Estimated by a model fitted to DFT

Q: What does ML-r²SCAN+rVV10 give for the polar orthorhombic hafnia-structured ZrO$_{2}$ (210)–Be (0001) interface (remark: this method failed a lab check: a work of adhesion's change between two substrates)?
A: The work of separation W$_{sep}$ is 1.19 J m-2.

Task: estimate the ML-r²SCAN+rVV10 result for Ir(111) on MoN(0001) (δ-MoN structure) (remark: this method has passed no lab check, and failed one on pairs that react).
Answer: work of separation W$_{sep}$ 3.25 J m-2

Q: What does ML-r²SCAN+rVV10 give for Pm-3m VIr$_{3}$ (111) on P6$_{3}$/mcm Nb$_{5}$N$_{6}$ (0001)?
A: The work of separation W$_{sep}$ is 3.07 J m-2.

Q: What does ML-r²SCAN+rVV10 give for Pm-3n Mo$_{3}$Si (100) on Fm-3m TiC (100)?
A: The work of separation W$_{sep}$ is 2.78 J m-2.

Q: What does ML-r²SCAN+rVV10 give for I4/mcm V$_{5}$Si$_{3}$ (110) on Fm-3m Na$_{2}$Se (111) (remark: this method failed a lab check: work of separation)?
A: The work of separation W$_{sep}$ is 0.82 J m-2.

Q: What does ML-r²SCAN+rVV10 give for P4$_{2}$/mnm IrO$_{2}$ (110) on Fm-3m NaCl (110) (remark: this method failed a lab check: work of separation)?
A: The work of separation W$_{sep}$ is 0.89 J m-2.

Task: estimate the ML-r²SCAN+rVV10 result for C2/m CuAl (001) on P4/mmm TiAl (001).
Answer: work of separation W$_{sep}$ 4.65 J m-2

Q: What does ML-r²SCAN+rVV10 give for P63/mmc Be(0001) on R32 Ni3S2(10-11)?
A: The work of separation W$_{sep}$ is 1.65 J m-2.

Q: What does ML-r²SCAN+rVV10 give for P-6m2 WC (11-20) on Pnma Sr$_{2}$Ge (100) (remark: this method failed a lab check: work of separation)?
A: The work of separation W$_{sep}$ is 2 J m-2.

Task: estimate the ML-r²SCAN+rVV10 result for Cmcm TiSi$_{2}$ (010) on Fm-3m RbCl (100) (remark: this method failed a lab check: work of separation).
Answer: work of separation W$_{sep}$ 0.31 J m-2

Task: estimate the ML-r²SCAN+rVV10 result for P-3m1 Ta$_{2}$C (01-11) on P4$_{2}$/mnm TiO$_{2}$ (100) (remark: this method failed a lab check: work of separation).
Answer: work of separation W$_{sep}$ 1.9 J m-2

Q: What does ML-r²SCAN+rVV10 give for Fm-3m Co$_{2}$MnGe (100) on P4/mmm TiAl (110)?
A: The work of separation W$_{sep}$ is 5.33 J m-2.

Q: What does ML-r²SCAN+rVV10 give for I4/m Ta$_{4}$N$_{5}$ (100) on Fm-3m ThSe (100)?
A: The work of separation W$_{sep}$ is 2.29 J m-2.

Task: estimate the ML-r²SCAN+rVV10 result for Pm-3m SmRh (110) on P4$_{3}$2$_{1}$2 ZnP$_{2}$ (001) (remark: this method failed a lab check: work of separation).
Answer: work of separation W$_{sep}$ 1.89 J m-2

Q: What does ML-r²SCAN+rVV10 give for Pnma NiSi (001) on Fm-3m ScS (100)?
A: The work of separation W$_{sep}$ is 1.57 J m-2.

Q: What does ML-r²SCAN+rVV10 give for P4mm PbTiO$_{3}$ (100) on Pmn2$_{1}$ Cu$_{2}$CdGeS$_{4}$ (010)?
A: The work of separation W$_{sep}$ is 0.53 J m-2.